Predictions of a model fitted to DFT (not simulated directly)

When Sc11Ir4Ge6 (C2/m) is calculated with ML-r²SCAN, the cohesive energy of the solid is 5.5 eV atom⁻¹.
When Ba6IrPt5 (P-62m) is calculated with ML-r²SCAN, the imaginary dielectric function ε2 (interband only) at 5 eV is 6.5.